Values estimated by a neural network for real and hypothetical materials (not simulated directly)

At the ML-r2SCAN+rVV10 level, amorphous La77Hf12Zr11 oxynitride with 56% N (remark: a learned potential made the glass) shows an average cation coordination number of 5.51.
According to ML-r2SCAN+rVV10, a trigonal TiSe2 (0001)/orthorhombic InGaN2 (110) [wurtzite (10-10)] stack has a d_min (film–substrate) of 2.71 Å.
At the ML-r2SCAN+rVV10 level, Fm-3m Pt(100) on Pna21 CdP2(100) shows a d_min (film–substrate) of 2.26 Å.
At the ML-r²SCAN level, Sb3C (Immm) shows a net magnetic moment μ of 0.000 Bohr magnetons per atom.